These calculated values have been blurred a little, so none is exact.

Evaluating the transition level ε(0/-1) measured down from the CBM for the Sr_Hf-N_O associate in monoclinic ordered Hf0.5Zr0.5O2 (Pc, chemically ordered alloy) with approximate HSE06 gives 3.34 eV.
With exchange and correlation described by approximate HSE06, the change in band lineup (Al0.25Ga0.75N minus GaN) for Te incorporated on the N sublattice at the Al0.25Ga0.75N-on-GaN(0001) interface (2.85·10¹⁴ at./cm²) is about 0.1 eV.
We consider Sc_Al or Sc_Ga at the Al0.25Ga0.75As/GaAs(001) interface (1.56·10¹⁴ at./cm²), for which the approximate r2SCAN energy for Ga-site substitution in the seventh GaAs atomic plane with respect to the main interfacial site is about 0.09 eV.
The approximate r2SCAN (VASP, relaxed, k points: 4) segregation energy relative to the bulk for the P_Si point defect with 1 Ti, 2 Ge and 2 Si neighbours in amorphous Ti0.50(Si,Ge)0.50 at its contact with the Si0.5Ge0.5 substrate (site 2 of sample 15) is about -0.80 eV.
The approximate r2SCAN+rVV10 with HSE06 band edges number for the conduction band offset ΔE_c (positive if lower in the substrate) of cubic GeTe(110)/orthorhombic AgCuS(010) is about 0.46 eV.
The valence band offset ΔE_v (positive if lower in the top layer) obtained with approximate r2SCAN+rVV10 with HSE06 band edges for a Bi2Te3/Sb2Te3 van der Waals heterostructure (remark: this method failed a lab check: barrier for holes) is -0.15 eV.
Property: valence band offset ΔE_v (positive if lower in the substrate); system: tetragonal Bi2O2Se(112)/c-BN(110); approximate r2SCAN+rVV10 with HSE06 band edges value: about 2.54 eV.
The approximate HSE06+SOC data give the valence band offset ΔE_v (positive if lower in the second layer) for the In0.125Al0.8125Ga0.0625As–AlAs0.8125Sb0.1875 heterointerface (substrate: InP(001)) as -0.15 eV.
For vacancy-mediated vanadium diffusion on the Au sublattice in fcc Au, we find the approximate r2SCAN binding energy of the solute-vacancy pair (positive when bound) to be about 0.0 eV.
Here the transition level ε(+3/+2) measured from the VBM for the F_i-S_O associate in monoclinic HfO2 (remark: S_O–F_i(+3) can rearrange into a lower defect; S_O–F_i can rearrange into a lower defect; the host may rearrange around S_O–F_i(+3)) is given by approximate r2SCAN as 0.74 eV.
Next is In vacancy in InGaZnO4 (P2/m, an ordered alloy) (remark: the host may rearrange around v_In(0)), where approximate HSE06 puts the metastable transition level ε(0/-1) measured down from the CBM at 1.71 eV.
The table lists the approximate r2SCAN impurity energy in bulk germanium relative to bulk silicon for selenium occupying Ge or Si lattice sites at the interface of germanium on (001)-oriented silicon (1.69·10¹⁴ at./cm²) as about 0.15 eV.
Within the approximate HSE06 approximation, the valence band offset ΔE_v (positive if lower in Si) for the heterojunction formed by GaP on (001)-oriented Si takes the value -0.57 eV.
Result for the In0.375Al0.625As0.75P0.25–InP heterointerface (substrate: AlAs0.625Sb0.375(110)), approximate HSE06+SOC level, conduction band offset ΔE_c (positive if lower in the first layer): -0.13 eV.
